Estimated by a model fitted to DFT

1. SiC2N4(110) (Pn-3m)/HfO2(111) (Fm-3m): surrogate r²SCAN+rVV10 ideal work of separation (W_sep) 0.4 J/m^2
2. HoTe(100) (Fm-3m)/Ho(0001) (P63/mmc): surrogate r²SCAN+rVV10 ideal work of separation (W_sep) 1.4 J/m^2
3. V6C5(0001) (P3112)/Pa(101) (I4/mmm): surrogate r²SCAN+rVV10 ideal work of separation (W_sep) 4.7 J/m^2
4. Re(10-11) (P63/mmc)/LuIr2(100) (Fd-3m): surrogate r²SCAN+rVV10 ideal work of separation (W_sep) 4.8 J/m^2